crystal  symmetry  functional  remark  result
cubic YAg$_3$  Fm-3m  ML-HSE06 hybrid DFT  -  estimated energy gap 0.00 eV
Pt$_2$Si/AlP (001)  -  ML-r2SCAN meta-GGA  -  interface energy per unit area 0.71 J/m^2
orthorhombic WLa$_3$(001) slab  Pmmn  ML-r2SCAN meta-GGA  -  work function φ 2.67 eV
glassy Al$_2$O$_3$-doped Ta$_2$O$_5$ (14 mol% Al$_2$O$_3$)  -  ML-r2SCAN+rVV10  a learned potential made the glass  mass density 7.04 g/cc
NbIr$_3$/GaN (000-1)  -  ML-r2SCAN with HSE06 band edges  this method failed a lab check  electron injection barrier 1.32 eV
hexagonal W$_6$B$_4$N$_{13}$  P-6  ML-r2SCAN meta-GGA  -  average linear thermal expansivity at T = 300 K 3.1 ppm/K
rhombohedral Sb$_2$TeS$_2$  R-3m  ML-HSE06+D3  without LO-TO splitting  ω$_{max}$(Γ) 266 cm⁻¹
monoclinic Rb2UBr2Cl4  C2/m  ML-HSE06 hybrid DFT  -  estimated energy gap 3.29 eV
Al0.9375Ga0.0625As0.5P0.5/Al0.3125Ga0.6875As0.25P0.75 on GaAs(001)  -  ML-HSE06+SOC  this method failed a lab check  CBO (Al$_{0.3125}$Ga$_{0.6875}$As$_{0.25}$P$_{0.75}$ − Al$_{0.9375}$Ga$_{0.0625}$As$_{0.5}$P$_{0.5}$) 0.16 eV
La$_2$Hf$_2$O$_7$ (110) (Fd-3m) on a LaH$_2$ (110) (Fm-3m) substrate  -  ML-r2SCAN+rVV10  this method failed a lab check  work of separation 1.17 J/m^2
Sr5Mg2AlNi2O12  R-3m  ML-r2SCAN+U  -  modulus of elasticity in shear 74 GPa
amorphous In56W22Sn22 oxide  -  ML-r2SCAN+rVV10  a learned potential made the glass  mass density 6.85 g/cc